Machine-learning estimates, not calculations

| Crystal | Symmetry | Case | Theory | Remark | Result |
|---|---|---|---|---|---|
| cubic In2O3 | - | Be_In substitution beside B substituting for In | ML-predicted HSE06 | - | energy lowering upon pairing, B_In(0) + Be_In(0) → B_In–Be_In(0) 0.43 eV |
| m-ZrO2 | - | Y_Zr-V_Zr complex | estimated HSE06 | - | binding energy of the pair in charge state -3 0.07 eV |
| Al2O3 | - | interstitially diffusing Co, q = +2, corundum | ML-HSE06 | - | migration energy 3.07 eV |
| InGaZnO4 | - | Al atom at an interstitial site [+1], ordered crystalline | surrogate r2SCAN | - | kinetic barrier to long-range diffusion 1.28 eV |
| GaAs | - | Cd_Ga with a neighbouring V_Ga with charge -4, zinc-blende | ML-estimated HSE06 | - | kinetic barrier to long-range diffusion 2.08 eV |
| HfO2 | P21/c | migration of interstitial ruthenium, monoclinic, charge +2 | estimated HSE06 | - | migration barrier 3.88 eV |
| germanium | - | nearest-neighbor pair of a sodium interstitial and tantalum on the germanium site | estimated HSE06 | - | binding energy (positive if they attract) (Ta_Ge(+1) + Na_i(+1) → Ta_Ge–Na_i(+2)) -0.16 eV |
| zinc-blende InP | - | carbon atom at an interstitial site beside yttrium substituting for indium | ML-predicted HSE06 | - | binding energy (positive if they attract) (Y_In(0) + C_i(-1) → Y_In–C_i(-1)) 0.33 eV |
| hexagonal La2O3 | P-3m1 | Zn_La-Li_i complex | ML-estimated HSE06 | - | binding energy of the neutral pair 4.93 eV |
| diamond | - | As_C-Be_i pair | ML-predicted HSE06 | - | pair binding energy at total charge 0 0.92 eV |
| 4H-SiC | - | Zn-for-Si substitution adjacent to the vanadium interstitial | estimated HSE06 | - | pair binding energy for (Zn_Si–vanadium_i)^{+} formed from Zn_Si^{-} + vanadium_i^{2+} (> 0 is attractive) 3.07 eV |
| bulk hexagonal BN | - | Si in place of one B atom beside a F atom occupying a N site | estimated HSE06 | - | equilibrium binding energy at mid-gap 2.53 eV |
| 2H-WSe2 | P63/mmc | W-on-Se substitution immediately neighbouring Be at a site normally held by W | ML-predicted HSE06 | shallow levels aren't counted | -1/-2 level relative to the VBM 0.86 eV |
| zinc-blende GaP | - | substitutional hafnium on the gallium sublattice paired with tellurium substituting for phosphorus | estimated HSE06 | - | E_B (neutral) -0.19 eV |
| HfSiO4 | I41/amd | In_Hf substitution next to a Na atom at an interstitial site | ML-predicted HSE06 | shallow levels aren't counted | location of ε(0/-2) above the valence band edge 6.51 eV |
| wurtzite AlN | - | As in place of one N atom beside Ag replacing an Al atom | ML-predicted HSE06 | - | binding energy of the pair in charge state -2 0.33 eV |
| wurtzite GaN | P63mc | C in place of one N atom next to Cl substituting for N | estimated HSE06 | - | binding energy evaluated at the conduction band's bottom 0.7 eV |
| silicon | - | complex of a Ta atom occupying a Si site and a H atom at an interstitial site | ML-predicted HSE06 | shallow levels aren't counted | location of ε(+2/0) above the valence band edge 0.08 eV |
| Y2O3 | - | +3 state of interstitial Cl atoms, bixbyite | surrogate HSE06 | - | migration energy 2.1 eV |
| zinc-blende BAs | - | I on As's site next to Si on As's site | ML-predicted HSE06 | - | binding energy (attraction positive) for I_As(+2) + Si_As(-1) → I_As–Si_As(+1) 0.79 eV |
| orthorhombic Si2N2O | - | vacant O site and a single Ni interstitial side by side | estimated HSE06 | - | binding energy (positive if they attract) (between neutral defects) 1.08 eV |
| α-quartz SiO2 | - | Ca_Si-Se_O pair | ML-HSE06 | shallow levels aren't counted | (+3/+2) level measured from the valence band maximum 0.92 eV |
| α-quartz GeO2 | - | S on O's site next to S on O's site | surrogate HSE06 | - | complex binding energy, S_O(0) + S_O(+1) → S_O–S_O(+1) 0.87 eV |
| rutile SnO2 | - | iodine in place of one oxygen atom next to indium on the tin site | surrogate HSE06 | shallow levels aren't counted | +2/+1 level, VBM-referenced 0.86 eV |
| HfZrO4 | Pc | complex of Mg on the Hf site and O replacing a Zr atom, an ordered alloy | ML-estimated HSE06 | shallow levels aren't counted | transition level above valence band (-2/-3) 3.41 eV |
| cuprite Cu2O | - | mobile interstitial Si in charge state 0 | ML-predicted r2SCAN | - | migration enthalpy 0.74 eV |
| antiferrodistortive SrTiO3 | - | Mn substituting for Ti adjacent to one La atom in place of a host Ti atom | surrogate HSE06 | - | energy lowering upon pairing, La_Ti(+1) + Mn_Ti(+1) → La_Ti–Mn_Ti(+2) 0.23 eV |
| zinc-blende SiGe | F-43m | Ag on Ge's site next to interstitial O, an ordered alloy | ML-HSE06 | - | fixed-charge binding energy (q = 0) 0.53 eV |
| MgO | Fm-3m | C_O substitutional defect immediately neighbouring one Co atom in an interstitial position | ML-predicted HSE06 | shallow levels aren't counted | +1/0 level relative to the VBM 3.41 eV |
| wurtzite ZnO | - | C on O's site next to Mo on Zn's site | ML-predicted HSE06 | - | energy released by the reaction C_O(0) + Mo_Zn(+2) → C_O–Mo_Zn(+2) 1.61 eV |
| molybdenite (MoS2) | P63/mmc | Si at a site normally held by Mo with Re occupying one Mo site as its nearest neighbour | ML-predicted HSE06 | - | energy released by the reaction Re_Mo(+1) + Si_Mo(-1) → Re_Mo–Si_Mo(0) 0.39 eV |
| zinc-blende ZnSe | - | diffusing Ta interstitials carrying total charge +1 | ML-HSE06 | - | hopping barrier for long-range diffusion 1.32 eV |